Machine-learning estimates, not calculations

Compound; Theory; Remark; Ideal work of separation [J m⁻²]
N-terminated Ti₃AlN(111)–Na(110) interface; surrogate r2SCAN+rVV10; this method has passed no lab check, and failed one on pairs that react; 1.22
Fm-3m Ag(100) on P42/mnm V8N(100); surrogate r2SCAN+rVV10; -; 3.18
W₂C(101)–Ce(001) interface; surrogate r2SCAN+rVV10; this method has passed no lab check, and failed one on pairs that react; 4.05
Zr(0001) [P6₃/mmc] on SrPo(100) [Fm3̄m]; surrogate r2SCAN+rVV10; this method failed a lab check: work of separation; 1.27
Cmcm NbB(010) on F-43m AlP(110); surrogate r2SCAN+rVV10; this method failed a lab check: work of separation; 2.86
Fm-3m YP(100) on I4/mcm SrS2(112); surrogate r2SCAN+rVV10; this method failed a lab check: work of separation; 0.65
LaCd(100) [Pm3̄m] on HfMo₂(100) [Fd3̄m]; surrogate r2SCAN+rVV10; -; 3.56
CuInO₂(112̄0) [R3̄m] on PbClF(001) [P4/nmm]; surrogate r2SCAN+rVV10; -; 0.45
Pmmn Cu3Al(100) on P63/mmc Ru(10-10); surrogate r2SCAN+rVV10; -; 4.54
AgYTe₂(100) [P4̄2₁m] on Rb₂TeCl₆(100) [Fm3̄m]; surrogate r2SCAN+rVV10; -; 0.43
Ni₂Si(100)–Ga(010) interface; surrogate r2SCAN+rVV10; this method has passed no lab check, and failed one on pairs that react; 2.71
Cu₃Sn(100) [Pmmn] on Ti₃AlC₂(0001) [P6₃/mmc]; surrogate r2SCAN+rVV10; -; 3.65
Ni₂Si(100)–Fe(110) interface; surrogate r2SCAN+rVV10; this method has passed no lab check, and failed one on pairs that react; 4.31
TiC(001)–AgMg(110) interface; surrogate r2SCAN+rVV10; this method has passed no lab check, and failed one on pairs that react; 1.73
Pm-3m ZrIr3(100) on Pm-3m Ti3InN(100); surrogate r2SCAN+rVV10; -; 5.1
Cmcm ScSi(001) on C2/c ZrMo2O8(20-1); surrogate r2SCAN+rVV10; this method failed a lab check: work of separation; 2
Th(100) [Fm3̄m] on WC(101̄0) [P6̄m2]; surrogate r2SCAN+rVV10; -; 3.95
LiH(100) [Fm3̄m] on KTbS₂(0001) [R3̄m]; surrogate r2SCAN+rVV10; -; 0.15
MgO(100) [Fm3̄m] on Na₂PtO₂(010) [Immm]; surrogate r2SCAN+rVV10; -; 0.65
Pb(111) [Fm3̄m] on Sr₃SnO(100) [Pm3̄m]; surrogate r2SCAN+rVV10; -; 1.16
PtTe(0001) [R3̄m] on In(110) [I4/mmm]; surrogate r2SCAN+rVV10; -; 0.73
Mg(0001) [P6₃/mmc] on BaMg₂P₂(0001) [P3̄m1]; surrogate r2SCAN+rVV10; this method failed a lab check: work of separation; 0.68
NbB₂(101̄1) [P6/mmm] on BaSiO₃(001) [P2₁2₁2₁]; surrogate r2SCAN+rVV10; this method failed a lab check: work of separation; 0.88
NbB(010) [Cmcm] on Bi₄Si₃O₁₂(100) [I4̄3d]; surrogate r2SCAN+rVV10; this method failed a lab check: work of separation; 2.62